# Values estimated by a neural network for known or invented materials (not first-principles results)

* β-PbF2(110)/monoclinic GaTe(20-1) interface: ML-r2SCAN+rVV10 with HSE06 band edges valence offset (film less substrate) -2.1 eV
* tetragonal MgF2(101)/cubic InAs(110) interface: ML-r2SCAN+rVV10 with HSE06 band edges valence offset (film less substrate) -5.7 eV
* monoclinic ZnV2O6(001)/γ-AgI(110) interface, lattice match 3: ML-r2SCAN+rVV10 with HSE06 band edges valence offset (film less substrate) -1.9 eV
* cubic Ge(111)/cubic PbS(111) interface: ML-r2SCAN+rVV10 with HSE06 band edges valence offset (film less substrate) 0.2 eV
* 4H SiC(11-20)/half-Heusler NbFeSb(110) interface: ML-r2SCAN+rVV10 with HSE06 band edges valence offset (film less substrate) -0.7 eV
* hexagonal BeO(11-20)/orthorhombic MgB7(011) interface, lattice match 2: ML-r2SCAN+rVV10 with HSE06 band edges valence offset (film less substrate) -3.9 eV
* cubic TbNiSb(110)/trigonal La2O3(01-11) interface: ML-r2SCAN+rVV10 with HSE06 band edges (remark: 4f levels left out) valence offset (film less substrate) 3.5 eV
* zinc-blende ZnTe(111)A/rhombohedral Bi2Te2Se(0001) interface, lattice match 2: ML-r2SCAN+rVV10 with HSE06 band edges valence offset (film less substrate) 0.8 eV